Estimates, from a fitted model

# ML-estimated elastic constant C13 [GPa]
Fe1.86Hg0.14O3 | 138
C0.7Ta0.3 | 134
Sr2Co2EuCu3O8 | 80
TeIn1.6Ga0.4 (space group P63/mmc) | 19.7
Ba3Ta2Cu0.96Li0.04O9 | 79
KBiF4 | 32.7
Ca3Zr3SeO11 | 73
Mg2RuO4 (space group I4/mmm) | 122
Co2O3 | 167
Re5Si3 (space group P6_3/mcm) | 174
MgS3Si | 21.2
W5Ge3 | 155
BrCaSN (space group P63mc) | 11.8
MgI3 | 7.8
KRbSO4 | 18.2
Cs4MgPbI8 | 7.2